film of AgInSe2(110) [I-42d] on GdAl3C3(0001) [P63/mmc] by ML-r2SCAN+rVV10 => interface dipole 2.49 eV
film of NiS(11-20) [R3m] on Bi2Al4O9(010) [Pbam] by ML-r2SCAN+rVV10 => interface dipole 1.05 eV
film of CaSO4(001) [Cmcm] on ZnSnSb2(101) [I-42d] by ML-r2SCAN+rVV10 => interface dipole -0.10 eV
film of Mg3Sb2(01-11) [P-3m1] on Li3As(10-11) [P63/mmc], fit 4 by ML-r2SCAN+rVV10 => interface dipole 1.23 eV
film of YOF(01-12) [R-3m] on Nb2O5(100) [C2/c] by ML-r2SCAN+rVV10 => interface dipole -1.21 eV
film of Gd2O3(110) [Ia-3] on CdZnTe2(100) [P-4m2] [zincblende (110)] by ML-r2SCAN+rVV10 => interface dipole -1.65 eV
film of Ba3V2O8(01-12) [R-3m] on SrCaSi(001) [Pnma] by ML-r2SCAN+rVV10 => interface dipole -0.66 eV
P-3m1 CaCd2As2(0001) on I-42d CuInS2(110) by ML-r2SCAN+rVV10 => interface dipole -1.04 eV
film of Cu2CdSnTe4(001) [I-42m] on LiCoO2(0001) [R-3m] by ML-r2SCAN+rVV10 => interface dipole 2.16 eV
film of VFeSb(100) [F-43m] on SrS(100) [Fm-3m] by ML-r2SCAN+rVV10 => interface dipole 1.53 eV
film of CoGa(110) [Pm-3m] on LaSb5O12(10-14) [R-3m] by ML-r2SCAN+rVV10 => interface dipole 0.20 eV
film of CaCN2(01-12) [R-3m] on Cu2MgSiSe4(010) [Pmn21] by ML-r2SCAN+rVV10 => interface dipole -1.26 eV
film of SrMg2Sb2(10-11) [P-3m1] on YNiBi(100) [F-43m] by ML-r2SCAN+rVV10 => interface dipole -0.61 eV
Pnma Co2Si(100) on Pnma YCuS2(101), fit 4 by ML-r2SCAN+rVV10 => interface dipole -0.44 eV
film of Ba2ZnSb2(010) [Ibam] on GaGeTe(0001) [R-3m], fit 2 by ML-r2SCAN+rVV10 => interface dipole -0.83 eV
film of Cu3NbSe4(110) [P-43m] on SrSnO3(010) [Pnma] by ML-r2SCAN+rVV10 => interface dipole 0.18 eV
film of NaHoS2(10-14) [R-3m] on TbNiSb(100) [F-43m] by ML-r2SCAN+rVV10 => interface dipole -0.71 eV
film of Sc2Se3(001) [Fddd] on Sr3AsN(100) [Pnma] by ML-r2SCAN+rVV10 => interface dipole 2.41 eV
R32 Ni3Se2(10-11) on F-43m GaN(110) by ML-r2SCAN+rVV10 => interface dipole -0.11 eV
film of VRh3(100) [Pm-3m] on YN(100) [Fm-3m] by ML-r2SCAN+rVV10 => interface dipole 2.29 eV
film of Pa(110) [I4/mmm] on InGaN2(010) [Pmc21] [wurtzite (10-10)] by ML-r2SCAN+rVV10 => interface dipole -0.41 eV
film of AlInN2(010) [Pmc21] [wurtzite (10-10)] on Li3Sb(111) [Fm-3m] by ML-r2SCAN+rVV10 => interface dipole 1.20 eV
P63/mmc MnAs(10-10) on P63/mmc BN(0001) by ML-r2SCAN+rVV10 => interface dipole 0.31 eV
P63/mmc La(0001) on Pm-3m KHgF3(100) by ML-r2SCAN+rVV10 => interface dipole -0.63 eV